Estimates, from a fitted model

compound | ML-estimated Debye temperature θ_D [K]
TaP0.98As0.02: 463
Ti2SeC: 621
Pr0.98Te0.9075As0.3025Sb0.81: 229
Al18Hf3Ho2: 431
Ta0.9Re0.1: 274
V2B2Mo: 778
BiMgAg: 176
Co0.66Mn0.34 (Fm-3m, No. 225): 428
CdGd2B6: 533
CsAg0.2Cu0.2Te2: 130
CuSi0.42Cd0.58: 294
ErAl4Cd: 355
Ia-3d La3Fe5O12: 477
Cs2RhAl7: 282
IrAg6Nd3Y3O19: 337
KRh2Al9: 418
InMnSb: 197
Si4Sb10.6Sn1.4: 221
SnCaGe2S4: 265
NbSeO5: 347
Ag2EuS2: 203
TiIO: 222
Rh0.96Ru0.04: 483
NaRbSe: 203